Estimated by a model fitted to DFT

baddeleyite-type HfO2, interstitial Li next to interstitial Mn / ML-predicted HSE06 / association energy for Li_i(+1) + Mn_i(+1) → Li_i–Mn_i(+2) -0.02 eV